Machine-learning estimates, not calculations

- TiO2 (P42/mnm), Fe migration by the vacancy mechanism, rutile, on Ti's site, paired with a vacancy of Ti, charge -5: estimated HSE06 hybrid DFT migration barrier 1.72 eV
- θ-alumina (C2/m, No. 12), Fe interstitial migration, neutral charge state: ML-estimated HSE06 hybrid DFT migration barrier 0.14 eV
- ZnTe (zinc telluride), diffusion of the As$_{\mathrm{Te}}$-V$_{\mathrm{Te}}$ complex, 2+ charge state: ML-r2SCAN meta-GGA migration barrier 1.36 eV